# Estimates from a network trained on simulations for materials that may not exist (not first-principles results)

Nb₃FeNi₅Sn₆W₂₇ (space group P4/mmm, no. 123)
functional: ML-DFT-r2SCAN
lowest plasma frequency: 1.86 eV

KTiNbH2 (space group R-3)
functional: ML-DFT-r2SCAN
lowest plasma frequency: 0.84 eV